Estimates for ideal, clean interfaces

Calculations on a cubic TaN(100)/ScSb(100) junction with ML-estimated r²SCAN+rVV10 yield a work of separation W_sep of 1.3 J m⁻². Calculations on a LaMg2(100)/PbClF(001) junction with ML-estimated r²SCAN+rVV10 (remark: this method failed a lab check: work of separation) yield a work of separation W_sep of 1.2 J m⁻². With ML-estimated r²SCAN+rVV10, we obtain for a hexagonal NbN(10-10)/Na3OCl(100) junction (remark: this method failed a lab check: work of separation) a work of separation W_sep of 1.5 J m⁻². With ML-estimated r²SCAN+rVV10, we obtain for a Cu2ZnSnS4(100)/Cu2WS4(001) junction a work of separation W_sep of 0.2 J m⁻². Calculations on a CdP2(100)/PbTi3O7(100) junction with ML-estimated r²SCAN+rVV10 yield a work of separation W_sep of 0.6 J m⁻². With ML-estimated r²SCAN+rVV10, we obtain for a Pt(100)/Bi2TeO6(010) junction (remark: this method failed a lab check: work of separation) a work of separation W_sep of 1.8 J m⁻². With ML-estimated r²SCAN+rVV10, we obtain for a Ni3Ge(100)/InTaO4(110) junction (remark: this method failed a lab check: work of separation) a work of separation W_sep of 2 J m⁻². With ML-estimated r²SCAN+rVV10, we obtain for an YbIn(100)/BaZrN2(001) junction (remark: this method failed a lab check: work of separation) a work of separation W_sep of 1.1 J m⁻². Calculations on a Ni3Si(110)/CuAl2(110) junction with ML-estimated r²SCAN+rVV10 yield a work of separation W_sep of 4.5 J m⁻². Calculations on a TbHg(110)/Ta5Si3(101) junction with ML-estimated r²SCAN+rVV10 yield a work of separation W_sep of 2.9 J m⁻². With ML-estimated r²SCAN+rVV10, we obtain for a CsICl2(12-32)/Bi2O2Te(103) junction a work of separation W_sep of 0.3 J m⁻². Calculations on a SrF2(110)/KErS2(10-14) junction with ML-estimated r²SCAN+rVV10 yield a work of separation W_sep of 0.7 J m⁻². Calculations on an ErMg(110)/InNbO4(110) junction with ML-estimated r²SCAN+rVV10 (remark: this method failed a lab check: work of separation) yield a work of separation W_sep of 3.2 J m⁻². With ML-estimated r²SCAN+rVV10, we obtain for a PtTe2(0001)/Sc5Si3(0001) junction a work of separation W_sep of 1.8 J m⁻². Calculations on a Mo3Ga(100)/Nb3Ge(100) junction with ML-estimated r²SCAN+rVV10 yield a work of separation W_sep of 5 J m⁻². Calculations on a Sb2Te(0001)/Mo(100) junction with ML-estimated r²SCAN+rVV10 yield a work of separation W_sep of 3 J m⁻². Calculations on a GeS(100)/Mg3BN3(10-12) junction with ML-estimated r²SCAN+rVV10 yield a work of separation W_sep of 1.5 J m⁻². With ML-estimated r²SCAN+rVV10, we obtain for an AgCl(100)/LaCuOS(101) junction a work of separation W_sep of 0.9 J m⁻². With ML-estimated r²SCAN+rVV10, we obtain for an YAg(100)/LaSb(100) junction a work of separation W_sep of 1.6 J m⁻². With ML-estimated r²SCAN+rVV10, we obtain for R-3m Bi(0001) on Cmcm CaTi2O4(001) a work of separation W_sep of 0.9 J m⁻². With ML-estimated r²SCAN+rVV10, we obtain for Cmcm Hf3AlN(001) on P63/mmc Ti(10-11) a work of separation W_sep of 4 J m⁻². Calculations on a ZrC(100)/Ir3Ge7(100) junction with ML-estimated r²SCAN+rVV10 yield a work of separation W_sep of 2.2 J m⁻². With ML-estimated r²SCAN+rVV10, we obtain for a Ta(110)/BaAgP(0001) junction (remark: this method failed a lab check: work of separation) a work of separation W_sep of 0.8 J m⁻². Calculations on CuAu(101) on LiCl(110) (rock salt structure) with ML-estimated r²SCAN+rVV10 (remark: this method failed a lab check: a work of adhesion's change between two substrates) yield a work of separation W_sep of 0.5 J m⁻².